Output of a DFT surrogate for possibly hypothetical materials (not calculations).

Calculations on amorphous Ge14As22Te64 with an ML model of a learned potential yield a volumetric mass density of 5.29 g/cm³.

With ML-r2SCAN+rVV10 with HSE06 band edges, we obtain for MoP (10-10) (P-6m2)/In2S3 (001) (I41/amd) (remark: this method failed a lab check) a φBn of 0.05 eV.

Calculations on C18H24N2O4Pd in P-1 with ML-r2SCAN+rVV10 yield a hole eff. mass of 16.1 m_0.

With ML-r2SCAN meta-GGA, we obtain for the (010) facet of Li3ScTi2S6 in P-1 a specific surface energy of 0.49 J/m^2.

With ML-r2SCAN meta-GGA, we obtain for the (001) facet of CaNiGe6 in P4/mmm a vacuum work function of 3.80 eV.

Calculations on SrPb6Cu2S8 in P1 with ML-DD-RSH-CAM with spin-orbit coupling yield an estimated energy band gap of 1.25 eV.

Calculations on the (001) facet of Na2CuVS4 in I-42m with ML-r2SCAN meta-GGA yield a specific surface energy of 0.23 J/m^2.

Calculations on cobalt on a lattice site in Si in Cmcm (in the growth that favours it most) with ML-r2SCAN with HSE06 band edges (remark: further charges may be stable) yield a defect formation energy at mid-gap of 2.95 eV.

Calculations on amorphous B2O3-Ta2O5-ZrO2 (molar ratio 32:32:36.1) with ML-r2SCAN with HSE06's shift (remark: a learned potential made the glass; this method failed a lab check) yield an estimated Tauc optical gap of 4.96 eV.

With ML-HSE06 hybrid DFT, we obtain for a tungsten atom occupying an antimony lattice site in Ga4Sb3P in P-43m (remark: further charges may be stable) a (0/+1) thermodynamic transition level above the valence band edge of 0.10 eV.

Calculations on Cr2Ga7Ge in R-3m with ML-DFT (PBEsol) yield a resistivity ρ at 300 K of 59 μΩ-cm.

With ML-r2SCAN on a learned potential's paths, we obtain for V_Ag migration in LaMg6Ag2 in P4/mmm (path: the easiest) a migration barrier of 0.99 eV.